Surrogate-model predictions

surrogate HSE06 predicts that Sr on Ga's site next to interstitial H in wurtzite GaN (space group P63mc) has a complex binding energy ((Sr_Ga–Hᵢ)⁰ formed from Sr_Ga⁻¹ + Hᵢ⁺¹, > 0 is attractive) of 1.46 eV.
ML-predicted HSE06 predicts that C on Hf's site next to S on O's site in monoclinic HfO2 (space group P21/c) has a complex binding energy ((C_Hf–S_O)⁺⁶ formed from C_Hf⁰ + S_O⁺⁶, > 0 is attractive) of 3.97 eV.
surrogate HSE06 gives Hf on B's site next to interstitial B in cubic BAs (space group F-43m) a complex binding energy (p-type limit, EF = Ev, > 0 is attractive) of -0.04 eV.
estimated HSE06 gives Ti on Mo's site next to W on Mo's site in 2H-MoS2 (space group P63/mmc) a complex binding energy ((Ti_Mo–W_Mo)⁻² formed from Ti_Mo⁻² + W_Mo⁰, > 0 is attractive) of -0.15 eV.
surrogate HSE06 predicts that Se on Si's site next to interstitial Fe in diamond cubic Si (space group Fd-3m) has a complex binding energy (p-type limit, EF = Ev, > 0 is attractive) of -0.38 eV.
ML-HSE06 gives a pair made of a Cu interstitial and a substitutional B dopant (Cuᵢ–B_C) in diamond (C) a complex binding energy ((B_C–Cuᵢ)⁰ formed from B_C⁻¹ + Cuᵢ⁺¹, > 0 is attractive) of 1.64 eV.
ML-predicted HSE06 predicts that As on Ti's site next to interstitial K in anatase TiO2 (space group I41/amd) has a complex binding energy ((As_Ti–Kᵢ)⁺² formed from As_Ti⁺¹ + Kᵢ⁺¹, > 0 is attractive) of 0.1 eV.
estimated HSE06 gives a pair made of Ce-site Y and O-site Si (YCe–SiO) in ceria (CeO₂) (space group Fm3̄m, #225) a complex binding energy (neutral defects, > 0 is attractive) of 2.38 eV.
ML-estimated HSE06 predicts that a pair made of C-site F and Si-site B (FC–BSi) in 4H-SiC has a complex binding energy ((B_Si–F_C)⁺¹ formed from B_Si⁻¹ + F_C⁺², > 0 is attractive) of 2.53 eV.
ML-HSE06 gives a pair made of a F interstitial and Ga-site Ge (Fᵢ–Ge_Ga) in beta-Ga₂O₃ (space group C2/m, #12) a complex binding energy (Fermi level at the host's own trapped hole's level, > 0 is attractive) of -0.4 eV.
ML-predicted HSE06 predicts that a pair made of a native O interstitial and a C interstitial (Oᵢ–Cᵢ) in monoclinic ZrO₂ has a complex binding energy ((Cᵢ–Oᵢ)⁻⁴ formed from Cᵢ⁻² + Oᵢ⁻², > 0 is attractive) of -0.3 eV.
surrogate HSE06 predicts that a pair made of Y-site Zr and Y-site B (ZrY–BY) in C-type Y₂O₃ has a complex binding energy ((B_Y–Zr_Y)⁺³ formed from B_Y⁺² + Zr_Y⁺¹, > 0 is attractive) of -0.02 eV.
ML-predicted HSE06 predicts that a pair made of Si-site Zn and antisite O on the Si sublattice (ZnSi–OSi) in alpha-quartz SiO₂ (space group P3₂21, #154) has a complex binding energy (p-type limit, EF = Ev, > 0 is attractive) of 0.96 eV.
estimated HSE06 predicts that a pair made of O-site S and Al-site In (SO–InAl) in alpha-Al₂O₃ (space group R3̄c, #167) has a complex binding energy (EF = Ev + Eg/2, > 0 is attractive) of 0.26 eV.
ML-predicted HSE06 gives a pair made of La-site Zn and La-site Ga (ZnLa–GaLa) in hexagonal La₂O₃ (space group P3̄m1, #164) a complex binding energy ((Ga_La–Zn_La)⁺² formed from Ga_La⁺¹ + Zn_La⁺¹, > 0 is attractive) of 0.5 eV.
ML-estimated HSE06 predicts that a pair made of a N interstitial and Sn-site Y (Nᵢ–Y_Sn) in rutile SnO₂ has a complex binding energy ((Y_Sn–Nᵢ)⁺¹ formed from Y_Sn⁻¹ + Nᵢ⁺², > 0 is attractive) of 1.47 eV.
ML-predicted HSE06 gives a pair made of a missing W atom and W-site Si (VW–SiW) in 2H-WS₂ (space group P6₃/mmc, #194) a complex binding energy ((Si_W–v_W)⁻¹ formed from Si_W⁰ + v_W⁻¹, > 0 is attractive) of 0.88 eV.
ML-estimated HSE06 gives Ga on Cd's site next to interstitial O in zinc-blende CdTe (space group F-43m) a complex binding energy (n-type limit, EF = Ec, > 0 is attractive) of 0.2 eV.
surrogate HSE06 gives a pair made of a missing Ca atom and Ca-site C (VCa–CCa) in alpha-CaF₂ a complex binding energy ((C_Ca–v_Ca)⁺¹ formed from C_Ca⁺² + v_Ca⁻¹, > 0 is attractive) of 1.78 eV.
ML-HSE06 predicts that a pair made of a H interstitial and In-site Nb (Hᵢ–Nb_In) in bixbyite In₂O₃ has a complex binding energy (n-type limit, EF = Ec, > 0 is attractive) of -0.47 eV.
estimated HSE06 gives a pair made of a Ni interstitial and a substitutional Mg dopant (Niᵢ–Mg_Ge) in diamond-cubic Ge (space group Fd3̄m, #227) a complex binding energy (neutral defects, > 0 is attractive) of 0.82 eV.
estimated HSE06 predicts that a pair made of Al-site Zr and As-site Cl (ZrAl–ClAs) in B3 AlAs has a complex binding energy (EF = Ev + Eg/2, > 0 is attractive) of 0.1 eV.
ML-HSE06 gives a pair made of a Ni interstitial and Zn-site Si (Niᵢ–Si_Zn) in zinc-blende ZnS a complex binding energy ((Si_Zn–Niᵢ)⁺² formed from Si_Zn⁺² + Niᵢ⁰, > 0 is attractive) of 0.2 eV.
ML-HSE06 gives a pair made of Si-site Ti and Si-site Sb (TiSi–SbSi) in β-Si₃N₄ a complex binding energy ((Sb_Si–Ti_Si)⁰ formed from Sb_Si⁺¹ + Ti_Si⁻¹, > 0 is attractive) of 0.77 eV.